Estimates, from a fitted model

For each compound: ML-estimated enthalpy of formation [eV/at.]; ML-estimated thermal conductivity λ [W m⁻¹ K⁻¹]
FEu3O4 = -3.57 3.6
MoFeB = -0.37 23
NbAl1.5Cu0.5 = -0.46 31
Ir2Se3 = -0.37 6.8
TlI3 = -0.34 0.44
Cr4SiO4 = -1.92 3.6
zircon-type TiSiO4 = -3.20 8
VNi = -0.13 37
ErF4Na (No. 174) = -4.00 3.9
PdNa = -0.16 140
PbLi4I6 = -1.14 0.39
CuK2Br4 = -1.39 1.0
Sn3CuCa3BaO11 = -2.46 2.5
TaSrN2 = -1.50 13
Al3TaH14 = 0.02 4.6
Ti2KO4 = -3.07 2.7
NaRh = 0.10 49
As4H2SO10 = -1.30 1.7
Pt7Pd = 0.00 62
Lu2Se2O (No. 62) = -2.67 2.3
Y3Fe5S12 = -1.23 2.9
Co2ZrSi = -0.67 21
GaHo2 = -0.56 5.6
EuSi = -0.72 4.7